ML estimates for materials that may not exist:

| compound | method | remark | electron barrier [eV] |
|---|---|---|---|
| amorphous B0.8Si0.2O1.6 on 4H-SiC | ML-r²SCAN with hybrid band edges | a learned potential made the glass; this method failed a lab check | 3.73 |
| SiGe covered by amorphous Hf0.8Si0.2Se2 | ML-r²SCAN with hybrid band edges | a learned potential made the glass; this method failed a lab check | 1.24 |
| monolayer MoTe2 covered by amorphous Sn0.7Zr0.3O2 | ML-r²SCAN with hybrid band edges | a learned potential made the glass; this method failed a lab check | -0.80 |
| monolayer WS2 covered by amorphous Nb0.8Al0.2O1.6 | ML-r²SCAN with hybrid band edges | a learned potential made the glass; this method failed a lab check | 0.22 |
| monolayer MoSe2 covered by amorphous Lu2O3 | ML-r²SCAN with hybrid band edges | a learned potential made the glass; this method failed a lab check | 2.72 |
| amorphous Mg0.7Zr0.3O1.3 on 4H-SiC | ML-r²SCAN with hybrid band edges | a learned potential made the glass; this method failed a lab check | 0.36 |
| amorphous Al0.5Y0.5O1.29N0.14 on Si | ML-r²SCAN with hybrid band edges | a learned potential made the glass; this method failed a lab check | 1.63 |
| SiGe covered by amorphous Sr0.5Ta0.5O1.07N0.46 | ML-r²SCAN with hybrid band edges | a learned potential made the glass; this method failed a lab check | 1.51 |
| SiGe covered by amorphous Sc0.8Hf0.2O0.97N0.42 | ML-r²SCAN with hybrid band edges | a learned potential made the glass; this method failed a lab check | 1.49 |
| amorphous Al1O0.33N0.78 on GaP | ML-r²SCAN with hybrid band edges | a learned potential made the glass; this method failed a lab check | 0.92 |
| amorphous Be0.9Zr0.1O1.1 on monolayer MoSe2 | ML-r²SCAN with hybrid band edges | a learned potential made the glass; this method failed a lab check | 3.03 |
| InAs covered by amorphous Ti0.7Nb0.3O2.15 | ML-r²SCAN with hybrid band edges | a learned potential made the glass; this method failed a lab check | 1.99 |
| amorphous Si0.7Ga0.3O1.85 on GaN | ML-r²SCAN with hybrid band edges | a learned potential made the glass; this method failed a lab check | 2.69 |
| GaN covered by amorphous Ti0.5Y0.5O1.07N0.46 | ML-r²SCAN with hybrid band edges | a learned potential made the glass; this method failed a lab check | 0.68 |
| Si3Ge covered by amorphous Ba0.5Ta0.5O1.5N0.17 | ML-r²SCAN with hybrid band edges | a learned potential made the glass; this method failed a lab check | 1.57 |
| 4H-SiC covered by amorphous Ge0.9Ta0.1O1.49N0.37 | ML-r²SCAN with hybrid band edges | a learned potential made the glass; this method failed a lab check | 0.01 |